Surrogate-model predictions (not first-principles results).

| crystal | method | barrier height for holes going from MoSe$_{2}$ to IrF$_{3}$ [eV] |
|---|---|---|
| P63/mmc MoSe2(0001) on R-3c IrF3(0001) | ML-r2SCAN+rVV10 with HSE06 band edges | 0.24 |